Estimated by a model fitted to DFT

At the ML-estimated r2SCAN+rVV10 level, a P3̄m1 Ac₂O₃(0001)/I4/mmm Ba₂ZnN₂(110) stack shows a work of separation per unit area of 0.99 J/m².